* Rh3SrP (space group P4mm): ML-r2SCAN electrical resistivity times electron MFP 16 ×10⁻¹⁶ Ω m²
* SnGa3Ni12 (space group P4/mmm): ML-r2SCAN electrical resistivity times electron MFP 17 ×10⁻¹⁶ Ω m²